Predictions of a model fitted to DFT for possibly hypothetical materials (not calculations).

ML-HSE06+SOC run on Ge–Al0.6875Ga0.3125As heterointerface, coherently strained to (001)-oriented GaAs (remark: this method failed a lab check) finished: valence band offset ΔEv (positive if lower in Al0.6875Ga0.3125As) = 1.02 eV
ML-HSE06+SOC run on In0.5Al0.1875Ga0.3125As/GaAs on GaAs(001) (remark: this method failed a lab check) finished: valence band offset ΔEv (positive if lower in GaAs) = 0.07 eV
ML-HSE06+SOC run on GaAs–In0.1875Ga0.8125As0.8125P0.1875 heterointerface, coherently strained to (001)-oriented GaAs (remark: this method failed a lab check) finished: valence band offset ΔEv (positive if lower in In0.1875Ga0.8125As0.8125P0.1875) = 0.02 eV
ML-HSE06+SOC run on In0.125Ga0.875As–In0.25Al0.75As0.5Sb0.5 heterointerface, coherently strained to (001)-oriented AlAs0.5625Sb0.4375 (remark: this method failed a lab check) finished: valence band offset ΔEv (positive if lower in In0.25Al0.75As0.5Sb0.5) = -0.02 eV
ML-HSE06+SOC run on In0.6875Al0.3125P–Si0.53125Ge0.46875 heterointerface, coherently strained to (110)-oriented GaAs (remark: this method failed a lab check) finished: valence band offset ΔEv (positive if lower in Si0.53125Ge0.46875) = -0.69 eV
ML-HSE06+SOC run on Al0.625Ga0.375P–Al0.9375Ga0.0625As0.9375Sb0.0625 heterointerface, coherently strained to (001)-oriented GaP (remark: this method failed a lab check) finished: valence band offset ΔEv (positive if lower in Al0.9375Ga0.0625As0.9375Sb0.0625) = -0.71 eV
ML-HSE06+SOC run on Si0.75Ge0.15625Sn0.09375–Si0.09375Ge0.90625 heterointerface, coherently strained to (001)-oriented Si (remark: this method failed a lab check) finished: valence band offset ΔEv (positive if lower in Si0.09375Ge0.90625) = -0.42 eV
ML-HSE06+SOC run on Hg0.375Zn0.0625Cd0.5625Se–In0.1875Al0.8125As heterointerface, coherently strained to (001)-oriented Al0.75Ga0.25Sb (remark: this method failed a lab check) finished: valence band offset ΔEv (positive if lower in In0.1875Al0.8125As) = -0.40 eV